ML-r2SCAN meta-GGA predicts that a neutral N vacancy in Mo6PtMg3N2 in R32 (N-rich) has a defect formation energy of 2.63 eV. ML-r2SCAN+rVV10 gives a neutral Na vacancy in NaBaBS3 in P21/c (Na-rich) a defect formation energy of 3.41 eV.